Approximate values from a learned model for materials that may not exist (not first-principles results):

Formula  Symmetry  Theory  Result
Fe12SiO4(PO4)7  P1  ML-r²SCAN+U  net magnetic moment 0.003 μB per atom
Al-Fe-Pt-Au compound Al3Fe6PtAu2  Cm  ML-r²SCAN  reflectance (550 nm) 54.4 %